Surrogate-model predictions

cubic BAs (F-43m), complex of an Al_B substitution and an arsenic vacancy | ML-HSE06 | neutral complex dissociation energy: 1.54 eV
alpha-quartz SiO2 (P3221), vacancy of O next to interstitial Li | estimated HSE06 | binding energy (positive if they attract) (between neutral defects): 1.42 eV
HfO2 (Pca21), nearest-neighbor pair of interstitial H and Ti in place of one Hf atom | surrogate HSE06 (remark: shallow levels aren't counted) | transition level for +2/+1 relative to the VBM: 0.44 eV
C (Fd-3m), In_C substitution paired with platinum on the carbon site | estimated HSE06 | fixed-charge binding energy (q = 0): 3.72 eV